Predictions of a model fitted to DFT for materials that may not exist (not simulated directly):

With ML-r2SCAN+rVV10 with HSE06 band edges, we obtain for the RuP2(101)/Ca2PI(10-14) heterointerface a valence-band offset (RuP2 minus Ca2PI) of 0.6 eV.
With ML-r2SCAN+rVV10 with HSE06 band edges, we obtain for the WS2(0001)/BiAlO3(11-20) heterointerface a valence-band offset (WS2 minus BiAlO3) of 1.9 eV.
Calculations on the CaI2(0001)/GaAs(100) heterointerface with ML-r2SCAN+rVV10 with HSE06 band edges yield a valence-band offset (CaI2 minus GaAs) of -2.5 eV.
With ML-r2SCAN+rVV10 with HSE06 band edges, we obtain for the tetragonal GeO2(101)/CuInS2(101) heterointerface a valence-band offset (GeO2 minus CuInS2) of -2.6 eV.
With ML-r2SCAN+rVV10 with HSE06 band edges, we obtain for I-4 Hg2GeSe4(001) on P4/nmm BaHBr(001) a valence-band offset (Hg2GeSe4 minus BaHBr) of 0.5 eV.
Calculations on the ZnSnP2(110)/NbBO4(100) heterointerface with ML-r2SCAN+rVV10 with HSE06 band edges yield a valence-band offset (ZnSnP2 minus NbBO4) of 3.0 eV.
Calculations on the CdZnTe2(100) [zincblende (110)]/Zr3GeO8(103) heterointerface with ML-r2SCAN+rVV10 with HSE06 band edges yield a valence-band offset (CdZnTe2 minus Zr3GeO8) of 3.0 eV.
Calculations on the SnS2(0001)/BaO2(001) heterointerface with ML-r2SCAN+rVV10 with HSE06 band edges yield a valence-band offset (SnS2 minus BaO2) of -1.0 eV.